Estimates, from a fitted model

For each compound: ML-estimated enthalpy of formation [eV/atom]; ML-estimated volume per atom [Å³]; ML-estimated total thermal conductivity [W/(m K)]
Co2S3O8 is -1.34 13.09 2.69
Ir2LaGa is -0.69 19.15 9.4
Si0.58Ge0.42 is -0.04 21.0 63
Tl3TeCl5 is -0.91 30.1 0.405
Ru7Si3 is -0.37 13.11 10.8
YIO is -3.02 24.0 3.53
Zr3SiO8 is -3.63 10.82 5.0